ML-r²SCAN+rVV10 predicts that the TeO3(12-32) (R-3c)/CdGeAs2(101) (I-42d) interface (remark: this method failed a lab check) has a work of separation W_sep of 2.3 J/m2.

ML-r²SCAN+rVV10 predicts that the Sr2In2O5(100) (Ima2)/SrTiO3(110) (Pm-3m) interface (remark: this method failed a lab check) has a work of separation W_sep of 1.9 J/m2.

ML-r²SCAN+rVV10 gives the Si3Ge(110) (P-4m2) [diamond structure (100)]/Sb2GeSe4(0001) (R-3m) interface (remark: this method failed a lab check) a work of separation W_sep of 0.9 J/m2.

ML-r²SCAN+rVV10 gives the YbIn(100) (Pm-3m)/NdS(100) (Fm-3m) interface (remark: this method failed a lab check) a work of separation W_sep of 1.4 J/m2.

ML-r²SCAN+rVV10 gives the Pt(110) (Fm-3m)/NbO(100) (Pm-3m) interface (remark: this method failed a lab check) a work of separation W_sep of 5.3 J/m2.

ML-r²SCAN+rVV10 predicts that the Sr3P4(010) (Fdd2)/TiO2(112) (I4_1/amd) interface (remark: this method failed a lab check) has a work of separation W_sep of 0.8 J/m2.

ML-r²SCAN+rVV10 gives the LaSb(100) (Fm-3m)/TaB2(10-11) (P6/mmm) interface (remark: this method failed a lab check) a work of separation W_sep of 1.4 J/m2.

ML-r²SCAN+rVV10 gives the SiO2(01-11) (P3_221)/MgAl2O4(100) (Fd-3m) interface (remark: this method failed a lab check) a work of separation W_sep of 3.3 J/m2.

ML-r²SCAN+rVV10 gives the HfN(100) (Fm-3m)/Al2O3(01-12) (R-3c) interface (remark: this method failed a lab check) a work of separation W_sep of 1.7 J/m2.

ML-r²SCAN+rVV10 predicts that the SrZrO3(001) (Pnma)/Y2SiO5(20-1) (C2/c) interface (remark: this method failed a lab check) has a work of separation W_sep of 1.7 J/m2.

ML-r²SCAN+rVV10 gives the TiGe2(111) (Fddd)/AlN(0001)A (P6_3mc) interface (remark: this method failed a lab check) a work of separation W_sep of 2.4 J/m2.

ML-r²SCAN+rVV10 gives the K2PtS2(001) (Immm)/Ag2ZnSiS4(010) (Pc) interface (remark: this method failed a lab check) a work of separation W_sep of 0.3 J/m2.